Rough figures, taken from calculations and perturbed at random.

The value we adopt for the approximate hybrid DFT (HSE06) donor level (+1/0) above E_v of a defect pair of S replacing C and a F interstitial in 4H-SiC is 2.80 eV.
The approximate hybrid DFT (HSE06) prediction for the pair binding energy for neutral defects (energy released on pairing) of a defect pair of antisite C on the Si sublattice and Ge replacing Si in 4H-SiC (No. 186) is 0.0 eV.
What does approximate PBE0 give for the pair binding energy for B_{Si}^0 + F_{i}^0 ⇌ (B_{Si}–F_{i})^0 (energy released on pairing) of B on Si's site next to interstitial F in α-quartz SiO2 (P3221) (remark: B_Si–F_i(0) can rearrange into a lower defect; B_Si–F_i can rearrange into a lower defect; F_i can rearrange into a lower defect)? 2.7 eV.
The table lists the approximate DFT (r2SCAN) E_m (3D) for diffusion of the P_{N}-V_{N} complex in rock-salt ZrN as about 3.78 eV.
In the case of Zn on Si's site next to interstitial Co in diamond cubic Si (Fd-3m), the donor level (+1/0) below E_c from approximate hybrid DFT (HSE06) is about 0.95 eV.
With the approximate DFT (r2SCAN) functional, the highest transition state energy for dopant hopping for diffusion of the As_{N}-V_{N} complex in orthorhombic Si2N2O (q=+1) (remark: The program warned of excitonic_instability at the lowest form or on the highest hop, so an electronic state may not be the lowest; At the highest saddle the closed shell isn't the lowest electronic state) works out to 3.49 eV.
For a defect pair of O replacing N and O replacing N in GaN, the approximate hybrid DFT (HSE06) pair binding energy for Fermi level at the valence band maximum (energy released on pairing) is -0.45 eV.
The approximate DFT (r2SCAN) value of the E(d = 4.97 Å) − E(nearest pair) for q = -1 (lowest found) for a defect pair of Al replacing Y and N replacing O in cubic Y2O3 is about 0.1 eV.
Going by approximate r2SCAN with HSE06 band edges, the Schottky barrier height for electrons for an Ir contact to diamond(110) (remark: this method failed its lab check) should be 4.05 eV.
With the approximate r2SCAN+rVV10 with HSE06 band edges functional, the Schottky barrier height for holes for R-3m PtCoO2(01-12) on F-43m TiCoSb(110) (remark: this method failed a lab check: a barrier's change between two metals on one substrate) works out to 1.3 eV.
For a system consisting of a defect pair of Ga replacing Mg and a Mg vacancy in MgO, the approximate DFT (r2SCAN) transition level (−1/−3) above E_v is about 5.46 eV.
The approximate PBE0 data give the donor level (+1/0) above E_v for Mg on Al's site in rhombohedral LaAlO3 (R-3c) as 0.65 eV.
The approximate DFT (r2SCAN) prediction for the interfacial segregation energy relative to bulk Si0.5Ge0.5 of Si0.5Ge0.5 on Ge(001) with a substitutional Se impurity (Ge or Si site) at the interface (1.55×10¹⁴ cm⁻²) (remark: the alloy is an ordered stand-in) is about 0.1 eV.
Evaluating the transfer energy from bulk Ge to bulk Si0.5Ge0.5 for Si0.5Ge0.5 on Ge(001) with a substitutional Sn impurity (Ge or Si site) at the interface (1.55×10¹⁴ cm⁻²) (remark: the alloy is an ordered stand-in) with approximate hybrid DFT (HSE06) gives 0.1 eV.
If approximate r2SCAN+rVV10 with HSE06 band edges is used for rhombohedral LaAlO3(01-12) with a SrMoO4(001) overlayer, the resulting ΔE_v (SrMoO4 relative to LaAlO3) is about -1.9 eV.
Turning to interstitial H next to interstitial N in wurtzite GaN (P63mc), the approximate hybrid DFT (HSE06) pair binding energy for neutral defects (energy released on pairing) amounts to about 2.97 eV.
Our approximate DFT (r2SCAN) estimate of the migration barrier along [0 1 0] for Ag_{i} migration in β-Ga2O3 (q=+1) is 0.4 eV.
